To the reader: each result here is what a machine-learned model estimates the named functional would give, not a calculation or measurement. Some random noise has been added.

Turning to the defect in Si made by adding the Zn interstitial to the Ge4V complex, the ML-estimated HSE trapping energy (energy released when the neutral cluster binds one more neutral interstitial) amounts to 5.1 eV.
With exchange and correlation described by ML-estimated HSE, the binding energy Eb (neutral pair from neutral constituents, positive if bound) for a Mn interstitial complexed with substitutional Au (Mn_{i}–Au_{Ge}) in diamond-cubic Ge (Fd-3m) is 1.6 eV.
As for a substitutional Mn dopant complexed with a substitutional Ru dopant (Mn_Si–Ru_Si) in Si, the binding energy of the complex for neutral defects (> 0 is attractive) with ML-estimated HSE comes out at about 1.5 eV.
The ML-estimated HSE prediction for the binding energy (neutral defects, energy released on pairing) of Ga on Ge's site next to Mg on Ge's site in zinc-blende SiGe (F-43m, an ordered alloy) is 0.9 eV.
We consider a Li interstitial defect complexed with a substitutional P impurity in diamond cubic Si (Fd-3m, No. 227), for which the ML-estimated HSE pair binding energy for neutral defects (energy cost of separating the pair) is 0.37 eV.
Question: For the Au-F pair (Au_Ge–F_i) in zinc-blende SiGe (F-43m, ordered alloy), what is the binding energy of the complex (isolated defects minus complex) for neutral defects in ML-estimated HSE? Answer: 1.19 eV.
Result for a pair made of interstitial B and interstitial vanadium in Si, ML-estimated HSE level, association energy for neutral pair from neutral constituents (isolated defects minus complex): about 2.1 eV.
The table lists the ML-estimated HSE binding energy (positive if they attract) (between neutral defects) for the scandium-oxygen pair (Sc<sub>i</sub>–O<sub>i</sub>) in Si as 1.06 eV.
Turning to an interstitial B atom paired with substitutional vanadium in Si, the ML-estimated HSE binding energy (positive if they attract) (between neutral defects) amounts to 2.17 eV.
What does ML-estimated HSE give for the binding energy (positive if they attract) (between neutral defects) of the Cl_i–Ba_Ge center in diamond-cubic Ge (Fd-3m)? about 2.1 eV.
Method: ML-estimated HSE; property: complex binding energy (isolated defects minus complex) for neutral defects; structure: the P_Si–P_Si center in zinc-blende Si0.5Ge0.5 (F-43m, chemically ordered alloy); value: 0.59 eV.
Here the total complex binding energy (summed formation energies of the neutral constituents minus that of the neutral cluster) for the vacancy-centred Sn2AsV cluster in Si is given by ML-estimated HSE as 3.72 eV.
At the ML-estimated HSE level, the complex binding energy (energy released on pairing) for neutral defects for the complex formed by Ge-site vanadium and Si-site Sn in zinc-blende Si0.5Ge0.5 (F-43m, ordered alloy) is 0.57 eV.
The ML-estimated HSE functional places the attachment energy (one extra neutral interstitial joining a neutral cluster, positive if bound) for the vacancy-dopant cluster Mg3V in diamond cubic Si (Fd-3m) with Ta at an interstitial site attached at about 2.5 eV.
At the ML-estimated HSE level, the pair binding energy (neutral defects, isolated defects minus complex) for the complex formed by a manganese substitutional and vanadium in an interstitial position in diamond cubic Si (No. 227) is 2.7 eV.
For a vacancy with one Bi and two Te on neighbouring lattice sites in diamond-cubic germanium (Fd-3m), the total binding energy (energy released on assembling the neutral cluster from isolated neutral defects) expected from ML-estimated HSE is 6.4 eV.
For the E_bind for neutral defects (> 0 is attractive) for the S_i–Li_Ge center in Ge, the ML-estimated HSE value is about 2.05 eV.
